Q: What does ML-HSE06 with spin–orbit coupling give for In$_{0.3125}$Ga$_{0.6875}$As$_{0.75}$Sb$_{0.25}$/In$_{0.1875}$Al$_{0.8125}$As$_{0.75}$Sb$_{0.25}$ (substrate: In$_{0.875}$Al$_{0.125}$P(110)) (remark: this method failed a lab check)?
A: The hole barrier from the first layer into the second is 0.44 eV.

Task: estimate the ML-r²SCAN result for Co2ZnSi in Fm-3m.
Answer: energy of formation -0.24 eV/atom

Q: What does ML-r²SCAN give for CuK$_{2}$H$_{3}$ in Cmce?
A: The hole mass is 3.9 m_e.

Q: What does ML-r²SCAN give for NiSrAsF in P2$_{1}$?
A: The electronic permittivity by r2SCAN is 10.1.

Q: What does ML-r2SCAN+rVV10 give for Mn$_{5}$Te$_{3}$ in C2?
A: The estimated band gap is 0.09 eV.

Task: estimate the ML-r²SCAN result for Al$_{6}$La$_{4}$O$_{15}$ in R-3.
Answer: mean lattice thermal conductivity with one isotope of each element at 300 K by the Boltzmann equation in r2SCAN 3.5 W/(m K)

Task: estimate the ML-r²SCAN result for SnGaLaB$_{2}$O$_{7}$ in P2$_{1}$/m.
Answer: hole mass 3.07 m_e

Task: estimate the ML model of the study of adsorption in HSE06+D4 (starting from r2SCAN's structures) result for Ni$_{3}$Cu$_{3}$Zr$_{3}$Y$_{2}$(100) in P4/mmm.
Answer: adsorption energy of H by HSE06+D4 -1.20 eV

Q: What does ML-HSE06 give for Th$_{2}$K$_{3}$CsI$_{12}$ in R3?
A: The estimated band gap is 3.93 eV.

Task: estimate the ML-PBEsol result for Mn$_{6}$SiNiAs$_{5}$ in P-6.
Answer: energy of formation -0.18 eV/atom

Q: What does ML-r2SCAN, quasi-harmonic to first order give for SnNi$_{4}$TiO$_{8}$ in P-1?
A: The mean linear thermal expansion at 300 K by r2SCAN is 7.5 10⁻⁶/K.

Q: What does ML-r²SCAN give for amorphous SiO2/HfO2 with an oxide layer of 50% B and 50% Eu (remark: a learned potential made the glass; this method failed a lab check; the HfO2 is largely crystalline)?
A: The threshold shift is -0.340 V.

Task: estimate the ML-r2SCAN+rVV10 result for HfCrIn4Si2Te2 in Cmcm.
Answer: shear modulus 26.9 GPa

Q: What does ML-r2SCAN+rVV10 give for bilayer CoCl$_{2}$ (remark: this method failed a lab check)?
A: The work of separation is 0.207 J/m².

Q: What does ML-r²SCAN give for GaIn$_{2}$AuO$_{5}$ in Pmn2$_{1}$?
A: The static permittivity is 11.6.

Task: estimate the ML-r²SCAN result for crystalline TiN on amorphous HfSiO4 (remark: a learned potential made the glass).
Answer: unrelaxed work of separation 1.07 J/m²